Values estimated by a neural network for known or invented materials (not first-principles results)

Calculations on P63/mmc TaS2(0001) on I4/mmm TiAl3(112) with ML-r2SCAN+rVV10 (remark: this method failed a lab check) yield a work of separation of 1.7 J/m².

With ML-DFT-r2SCAN, we obtain for Ru2La2Ca3 in C2/m a predicted band gap of 0.0 eV.

With ML-r2SCAN+U, we obtain for NiCuSiO4 in Pnma a shear modulus of 66 GPa.

With ML-DFT-r2SCAN, we obtain for Cu3Ge4Te4Au in I4 a plasma frequency of 3.0 eV.

Calculations on Sc2YBiS6 in R3 with ML-DFT-HSE06 yield a predicted band gap of 2.7 eV.

With ML-r2SCAN, from the Fermi surface, we obtain for Pd5Ge3 in I4/mcm a mean plasma frequency of 3.7 eV.

Calculations on barium tungstate (101)/barium stannate (100) with ML-r2SCAN+rVV10 (remark: this method failed a lab check) yield a work of separation of 1.0 J/m².

Calculations on Tc3Ru on amorphous Al2O3 with 2 O/nm² between them with ML-DFT-r2SCAN (remark: a learned potential made the glass) yield a unrelaxed work of separation of 1.9 J/m².